{"compound": "tetragonal Si29Te", "space_group": "I-4, No. 82", "system": "(102) surface plane", "method": "ML-RPBE", "OOH adsorption energy (RPBE) [eV]": 2.41}
{"compound": "monoclinic Cu2Zn2Ti4KCs3", "space_group": "Cm, No. 8", "system": "(201) surface plane", "method": "an ML model of the study of adsorption in HSE06 (starting from r²SCAN's structures)", "OH adsorption energy (HSE06) [eV]": -1.65}
{"compound": "cubic Mg4O3", "space_group": "Pm-3, No. 200", "system": "(211) surface plane", "method": "ML-RPBE", "OH adsorption energy (RPBE) [eV]": -2.13}
{"compound": "tetragonal Cu2TiMo3", "space_group": "P4mm, No. 99", "system": "(001) surface plane", "method": "ML-RPBE", "RPBE ΔE_ads(*N) [eV]": -1.91}
{"compound": "Ti4VGe3", "space_group": "I4/mcm", "system": "(101) surface", "method": "ML-RPBE", "CH3 adsorption energy (RPBE) [eV]": -0.16}
{"compound": "tetragonal NaBiWO8S", "space_group": "I-4, No. 82", "system": "(102) surface plane", "method": "an ML model of the study of adsorption in HSE06+D4 (starting from r²SCAN's structures)", "E_ads(H) from HSE06+D4 [eV]": 0.41}
{"compound": "monoclinic Pd35Hf7O12", "space_group": "C2/m, No. 12", "system": "(010) surface plane", "method": "ML-RPBE", "RPBE ΔE_ads(*H) [eV]": -0.54}
{"compound": "rhombohedral Sc2NTe", "space_group": "R-3m, No. 166", "system": "(01-15) surface plane", "method": "an ML model of the study of adsorption in HSE06+D4 (starting from r²SCAN's structures)", "adsorption energy E_ads of CO calculated using HSE06 with the D4 dispersion correction [eV]": -1.46}
{"compound": "monoclinic tungsten diarsenide (WAs2)", "space_group": "C2/m, No. 12", "system": "(20-1) surface plane", "method": "ML-r²SCAN", "r²SCAN adsorption energy of OH [eV]": 0.11}
{"compound": "orthorhombic In5Zr3", "space_group": "Cmcm, No. 63", "system": "(111) surface plane", "method": "an ML model of the study of adsorption in HSE06 (starting from r²SCAN's structures)", "CH3 adsorption energy (HSE06) [eV]": 0.11}
{"compound": "Sr3NbCo6MoPd6", "space_group": "P-3m1", "system": "(10-13) surface", "method": "an ML model of the study of adsorption in HSE06 (starting from r²SCAN's structures)", "CO adsorption energy (HSE06) [eV]": -2.02}
{"compound": "hexagonal V3SiN2", "space_group": "P6_3/mmc, No. 194", "system": "(10-10) surface plane", "method": "ML-r²SCAN", "r²SCAN adsorption energy of OH [eV]": -1.10}
{"compound": "tetragonal SnHoO", "space_group": "P4/nmm, No. 129", "system": "(001) surface plane", "method": "ML-RPBE", "RPBE ΔE_ads(*N) [eV]": 0.06}
{"compound": "orthorhombic Ru9Ir4Fe3Ga3Zn", "space_group": "Pmma, No. 51", "system": "(012) surface plane", "method": "ML-RPBE", "RPBE ΔE_ads(*C) [eV]": 1.33}
{"compound": "monoclinic CuSbTe", "space_group": "C2/m, No. 12", "system": "(100) surface plane", "method": "ML-r²SCAN", "r²SCAN adsorption energy of NH2 [eV]": 0.66}
{"compound": "orthorhombic Zn2BeSi3P6", "space_group": "Fdd2, No. 43", "system": "(010) surface plane", "method": "ML-r²SCAN", "r²SCAN adsorption energy of H [eV]": -0.32}